Neural-network predictions for possibly hypothetical materials:

| Crystal | Space group | System | Functional | Remark | Result |
|---|---|---|---|---|---|
| ML germanium selenide supported on hafnium(0001) | - | - | ML-r2SCAN+rVV10 | - | unrelaxed separation energy per unit area 4.47 J m-2 |
| amorphous (Ga$_2$O$_3$)$_{0.453}$(La$_2$O$_3$)$_{0.434}$(SrO)$_{0.113}$ | - | - | ML-HSE06 hybrid DFT | a learned potential made the glass | estimated electronic band gap taking tail states into account 4.69 eV |
| monoclinic Mg$_2$ScSbAs$_2$Pt$_3$ | P2/m | - | ML-r2SCAN+rVV10 | - | bulk modulus 115 GPa |
| cubic Mo | Im$\bar{3}$m | dilute Ni solute | ML-r2SCAN meta-GGA | - | enthalpy of solution from the pure element 0.87 eV |
| ML zirconium diselenide supported on rhodium ditelluride | - | - | ML-r2SCAN+rVV10 with HSE06 band edges | this method failed a lab check | Schottky barrier height for electrons 0.27 eV |
| orthorhombic Cd$_2$TiS$_4$ (cadmium titanium sulfide) | Pbam | (010) face | ML-r2SCAN meta-GGA | - | ionization potential (IP) 6.07 eV |
| strontium fluoride (110)–nickel(001) interface | - | - | ML-r2SCAN+rVV10 with HSE06 band edges | - | Schottky barrier height for electrons 3.69 eV |
| PbHf$_{0.5}$Sn$_{0.5}$O$_3$/K$_{0.5}$Na$_{0.5}$Ta$_{0.25}$Nb$_{0.75}$O$_3$ heterostructure, coherently strained to (001)-oriented BaZr$_{0.25}$Ge$_{0.75}$O$_3$ | - | - | an ML model of a dielectric-dependent hybrid+SOC | this method failed a lab check | conduction band offset ΔE$_c$ (positive if lower in PbHf$_{0.5}$Sn$_{0.5}$O$_3$) -0.80 eV |
| hexagonal Mn$_2$BiTe (manganese bismuth telluride) | P$\bar{6}$m2 | (10$\bar{1}$0) face | ML-r2SCAN meta-GGA | - | energy of fluorine adsorption with the regularized-restored SCAN (r²SCAN) functional -1.15 eV |
| rhombohedral YCu$_3$Bi$_4$Te$_9$ (yttrium copper bismuth telluride) | R$\bar{3}$m | Ru replacing Te | ML-HSE06 hybrid DFT | further charges may be stable | (-1/0) charge transition level above the VBM 0.14 eV |
| orthorhombic Y$_2$Pd$_2$Ga intermetallic | Immm | (103) face | ML-r2SCAN meta-GGA | - | energy of oxygen adsorption with the regularized-restored SCAN (r²SCAN) functional -2.37 eV |
| orthorhombic Ba$_6$Ru$_{17}$Rh$_{34}$ intermetallic | Pmm2 | - | ML-r2SCAN meta-GGA | - | estimated E$_g$ 0.00 eV |
| a-Al$_2$O$_3$/crystalline WZrC$_2$ interface | - | - | ML-r2SCAN meta-GGA | a learned potential made the glass; this method failed a lab check | EWF 3.86 eV |
| monoclinic Y$_3$Ag$_4$In$_2$ intermetallic | Pc | - | ML-r2SCAN meta-GGA | - | shear modulus of elasticity 28.7 GPa |
| Er5Ga3 on 6H-SiC(000-1) | - | - | ML-r2SCAN with HSE06 band edges | this method failed a lab check; 4f levels left out | Schottky barrier height for electrons 1.56 eV |
| rhombohedral Ba$_6$Pt$_2$ON$_6$ | R$\bar{3}$ | - | ML-PBEsol+U | without LO-TO splitting | highest optical phonon frequency at Γ 713 cm⁻¹ |
| K2BaTa2(PO4)4 | P-1 | - | ML-r2SCAN+U | - | shear modulus of elasticity 27.0 GPa |
| triclinic La$_7$Rh$_8$ThO$_{24}$ (lanthanum rhodium thorium oxide) | P$\bar{1}$ | (102) face | ML-r2SCAN meta-GGA | - | surface energy 1.47 J m-2 |
| a-Y$_{0.9}$Ga$_{0.1}$O$_{1.5}$/4H-SiC heterojunction | - | - | ML-r2SCAN with hybrid band edges | a learned potential made the glass; this method failed a lab check | conduction band offset ΔE$_c$ (positive if lower in 4H-SiC) -0.11 eV |
| hexagonal W$_5$Si$_3$N | P6$_3$/mcm | - | ML-r2SCAN meta-GGA | - | bulk modulus 288 GPa |
| monoclinic NdYTeO$_2$ | C2 | - | ML-r2SCAN meta-GGA | - | formation energy -3.20 eV/atom |
| trigonal K$_3$LaBi$_2$O$_6$ (potassium lanthanum bismuth oxide) | P$\bar{3}$m1 | - | ML-HSE06 hybrid DFT | - | estimated E$_g$ 4.11 eV |
| Sb(0001) on K-ended KMgF3(001) (cubic perovskite structure) | - | - | ML-r2SCAN+rVV10 with HSE06 band edges | - | Schottky barrier height for electrons 5.74 eV |
| molybdenum diboride (10$\bar{1}$4)–bismuth(0001) interface | - | - | ML-r2SCAN+rVV10 | this method failed a lab check | ideal work of separation (W$_{sep}$) 1.16 J m-2 |
| monoclinic Hf$_8$TiCu$_4$P$_3$ (hafnium titanium copper phosphide) | Pm | (010) face | ML-r2SCAN meta-GGA | - | work function 4.02 eV |
| cubic CdBe$_3$Te$_4$ (cadmium beryllium telluride) | P$\bar{4}$3m | Be self-interstitial, in the growth that favours it most | ML-r2SCAN with HSE06 band edges | further charges may be stable | defect formation energy with E$_F$ halfway between the VBM and CBM 3.07 eV |
| Hf-terminated strontium hafnate (101)–vanadium(110) interface | - | - | ML-r2SCAN+rVV10 with HSE06 band edges | - | Schottky barrier height for electrons 1.75 eV |
| monoclinic Ba$_2$Mg$_3$F$_{10}$ (barium magnesium fluoride) | C2/m | S replacing F | ML-HSE06 hybrid DFT | further charges may be stable | (-1/0) charge transition level above the VBM 4.65 eV |
| a-Pr$_{0.7}$Be$_{0.3}$O$_{1.35}$/gallium nitride heterojunction | - | - | ML-r2SCAN with hybrid band edges | a learned potential made the glass; this method failed a lab check; 4f levels left out | conduction band offset ΔE$_c$ (positive if lower in GaN) 1.65 eV |
| monoclinic GaNbO$_4$ (gallium niobium oxide) | C2/m | Mn replacing Nb | ML-HSE06 hybrid DFT | further charges may be stable | (0/+1) charge transition level above the VBM 0.83 eV |
| NaSbO3 | Fd-3m | - | ML-r2SCAN meta-GGA | - | shear modulus of elasticity 82 GPa |
| K3NbSe4 | Pnma | W on Nb's site | ML-r2SCAN+rVV10 with HSE06 band edges | further charges may be stable | (0/+1) charge transition level above the VBM 1.68 eV |